Estimates from a network trained on simulations for materials that may not exist (not first-principles results)

We ran ML-HSE on Gd₃Y₅O₁₂ [R-3, no. 148] and found that its estimated energy band gap is 5.5 eV.

When amorphous Co₆₄Ta₁₅Zn₉B₁₂ is calculated with ML-r²SCAN (remark: a learned potential made the glass), the density (d) is 10.5 g/cm^3.

We ran ML-r2SCAN+rVV10 with HSE06 band edges on P4/mbm Mo3B2(201) on I41/amd HfSiO4(101) (remark: this method failed a lab check) and found that its Ec − EF at the interface is 3.5 eV.

We ran ML-r²SCAN on a (10-11)-oriented surface of Y₂Zr₅N₈ [R-3m, no. 166] and found that its work function Φ is 3.3 eV.

We ran ML-r²SCAN on Al₉C₂N₉ [R3m, no. 160] (temperature: 300) and found that its lattice contribution to the thermal conductivity at 300 K (directional average, single isotope per element, r2SCAN + BTE) is 103 W/(m K).

When BeTlZn₃InO₇ [P6₃/mmc, no. 194] is calculated with ML-r²SCAN (remark: without LO-TO splitting), the highest optical phonon frequency at Γ is 792 cm⁻¹.

When Sr₄LaFe₄CrN₁₅ [Cm, no. 8] is calculated with ML-r2SCAN+U, the incompressibility is 78 GPa.

When the (001) surface of Sb7Pt5Rh7SeS18 [P-1] (from the bulk band edges) is calculated with ML-r²SCAN, the IP is 5.3 eV.

When Y2WRe5N12 [P-6m2] is calculated with ML-r²SCAN, the estimated energy band gap is 0.0 eV.

We ran ML-r²SCAN on a (110)-oriented surface of Li₄ScF₇ [F-43m, no. 216] and found that its IP is 8.8 eV.

We ran ML-HSE06+D3 on CuC₂BiCl₅I [P-1, no. 2] and found that its estimated energy band gap is 3.1 eV.

We ran ML-RPBE on a (10-1)-oriented surface of Lu₄GaTe₃ [P2/c, no. 13] and found that its Ead of H using RPBE is -0.1 eV.

We ran ML-r2SCAN with HSE06's shift on amorphous 66.7TiO₂·13Al₂O₃·20.3GeO₂ (remark: a learned potential made the glass; this method failed a lab check) and found that its estimated E_Tauc is 4.2 eV.

We ran ML-r²SCAN on Se₂Nb₂O₇ [Cm, no. 8] (remark: without LO-TO splitting) and found that its highest optical phonon frequency at Γ is 907 cm⁻¹.

When barium/zinc sulfide (110) is calculated with ML-r²SCAN, the interfacial energy is -3.9 J/m2.

When Rb6H2BrCl3 [P21/m] is calculated with ML-r2SCAN+rVV10, the hole effective mass mh* is 16 mₑ.